amorphous SiO2/HfO2 gate stack with 10.9×10¹⁴ cations/cm² in its NdO_x dipole layer by ML-r2SCAN (remark: a learned potential made the glass; this method failed a lab check; the HfO2 is largely crystalline) → ΔVt -0.574 V
amorphous SiO2/HfO2 with an oxide layer of 75% B and 25% Sm by ML-r2SCAN (remark: a learned potential made the glass; this method failed a lab check; the HfO2 is largely crystalline) → ΔVt -0.273 V
stack with a mixed oxide of thorium (75%) and strontium (25%) between amorphous SiO2 and amorphous HfO2 by ML-r2SCAN (remark: a learned potential made the glass; this method failed a lab check; the HfO2 is largely crystalline) → ΔVt -0.614 V
stack with a mixed oxide of magnesium (75%) and yttrium (25%) between amorphous SiO2 and amorphous HfO2 by ML-r2SCAN (remark: a learned potential made the glass; this method failed a lab check; the HfO2 is largely crystalline) → ΔVt -0.366 V
stack with a mixed oxide of tin (75%) and germanium (25%) between amorphous SiO2 and amorphous HfO2 by ML-r2SCAN (remark: a learned potential made the glass; this method failed a lab check; the HfO2 is largely crystalline) → ΔVt -0.036 V
amorphous SiO2/HfO2 with an oxide layer of 75% Ra and 25% Ag by ML-r2SCAN (remark: a learned potential made the glass; this method failed a lab check; the HfO2 is largely crystalline) → ΔVt -1.275 V
stack with a mixed oxide of strontium (50%) and titanium (50%) between amorphous SiO2 and amorphous HfO2 by ML-r2SCAN (remark: a learned potential made the glass; this method failed a lab check; the HfO2 is largely crystalline) → ΔVt -0.628 V
amorphous SiO2/HfO2 with an oxide layer of 75% Lu and 25% Mg by ML-r2SCAN (remark: a learned potential made the glass; this method failed a lab check; the HfO2 is largely crystalline) → ΔVt -0.264 V
amorphous SiO2/HfO2 with an oxide layer of 50% Mg and 50% W by ML-r2SCAN (remark: a learned potential made the glass; this method failed a lab check; the HfO2 is largely crystalline) → ΔVt -0.200 V
stack with a mixed oxide of radium (50%) and ytterbium (50%) between amorphous SiO2 and amorphous HfO2 by ML-r2SCAN (remark: a learned potential made the glass; this method failed a lab check; the HfO2 is largely crystalline) → ΔVt -0.773 V
amorphous SiO2/HfO2 with an oxide layer of 50% Sm and 50% Sr by ML-r2SCAN (remark: a learned potential made the glass; this method failed a lab check; the HfO2 is largely crystalline) → ΔVt -0.892 V
stack with a mixed oxide of protactinium (75%) and samarium (25%) between amorphous SiO2 and amorphous HfO2 by ML-r2SCAN (remark: a learned potential made the glass; this method failed a lab check; the HfO2 is largely crystalline) → ΔVt -0.199 V
stack with a mixed oxide of terbium (75%) and lanthanum (25%) between amorphous SiO2 and amorphous HfO2 by ML-r2SCAN (remark: a learned potential made the glass; this method failed a lab check; the HfO2 is largely crystalline) → ΔVt -0.477 V
stack with a mixed oxide of tin (75%) and gallium (25%) between amorphous SiO2 and amorphous HfO2 by ML-r2SCAN (remark: a learned potential made the glass; this method failed a lab check; the HfO2 is largely crystalline) → ΔVt 0.019 V
amorphous SiO2/HfO2 with an oxide layer of Pm by ML-r2SCAN (remark: a learned potential made the glass; this method failed a lab check; the HfO2 is largely crystalline) → ΔVt -0.546 V
stack with a mixed oxide of aluminum (75%) and boron (25%) between amorphous SiO2 and amorphous HfO2 by ML-r2SCAN (remark: a learned potential made the glass; this method failed a lab check; the HfO2 is largely crystalline) → ΔVt 0.136 V